Surrogate-model predictions

CuAu-I ordered InGaAs2, Re substituting for Ga with the C-on-As substitution as its nearest neighbour, an ordered alloy
functional: ML-estimated HSE06
binding energy (attraction positive) for C_As(-1) + Re_Ga(+1) → C_As–Re_Ga(0): 0.41 eV

4H-SiC, interstitial Si atom as a nearest neighbour of a vacancy on the C sublattice
functional: ML-predicted HSE06
energy gain upon v_C(-1) + Si_i(0) → v_C–Si_i(-1): 5.47 eV

Cu2O in Pn-3m, B on Cu's site next to Mg on Cu's site
functional: surrogate HSE06
binding energy (positive if they attract) (B_Cu(0) + Mg_Cu(+1) → B_Cu–Mg_Cu(+1)): 0.51 eV

HfZrO4 in Pc, Hf_Zr-La_Zr pair, an ordered alloy
functional: ML-predicted HSE06
energy lowering upon pairing, Hf_Zr(0) + La_Zr(+1) → Hf_Zr–La_Zr(+1): 0.13 eV

polar orthorhombic HfO2 in Pca21, No. 29, vanadium interstitial adjacent to a Mg dopant on a Hf site
functional: ML-estimated hybrid DFT (HSE06)
binding energy E_b (positive = bound) for neutral pair from neutral constituents: 6.81 eV

GaSb-I, extra, interstitial H atom beside substitutional Nb on the Ga sublattice
functional: ML-estimated HSE06
defect-pair binding energy for Nb_Ga(0) + H_i(-1) → Nb_Ga–H_i(-1): 0.25 eV

diamond cubic Si in Fd-3m, nearest-neighbour configuration of interstitial Na and a single Cl interstitial
functional: surrogate HSE06
binding energy of the pair in charge state +2: -0.06 eV

c-BN, nearest-neighbour pair of one Cl atom in an interstitial position and an interstitial Ni atom
functional: estimated HSE06
binding energy associated with Cl_i(+1) + Ni_i(+1) → Cl_i–Ni_i(+2): -0.26 eV

zinc-blende InP, Cr interstitial paired with a H_i interstitial
functional: surrogate HSE06
association energy for Cr_i(+2) + H_i(+1) → Cr_i–H_i(+3): -0.42 eV

zinc-blende ZnS, complex of Ca substituting for Zn and substitutional Si on the Zn site at nearest-neighbour separation
functional: ML-HSE06
binding energy (positive if they attract) (between neutral defects): 0.29 eV

cubic Y2O3 in Ia-3, B on Y's site next to Zn on Y's site
functional: ML-HSE06
binding energy when E_F lies at mid-gap: 0.49 eV

rutile SnO2, complex of Al in place of one Sn atom and a Ca_Sn substitution
functional: ML-HSE06
binding energy of the 0 complex: 1.18 eV

C in Fd-3m, Mg_C-O_i pair
functional: ML-predicted HSE06
binding energy for all-neutral constituents: 4 eV

zinc-blende GaP, complex of N in place of one P atom and Sc at a Ga site
functional: ML-predicted HSE06
neutral-state association energy: 0.47 eV

β-Si3N4, nearest-neighbour configuration of interstitial Be and Ca at a site normally held by Si
functional: estimated HSE06
binding energy of the complex formed via Ca_Si(-1) + Be_i(+2) → Ca_Si–Be_i(+1): 2.63 eV

anatase (TiO2), N_O-Sc_Ti pair
functional: surrogate HSE06
reaction energy gain for N_O(+7) + Sc_Ti(-1) → N_O–Sc_Ti(+6): 0.86 eV